Surrogate-model predictions for known or invented materials (not calculations).

Formula & Method & Interface energy [J m-2] \\
\hline
GaN(0001) contacted by Yb & ML-DFT (r2SCAN) & 0.02 \\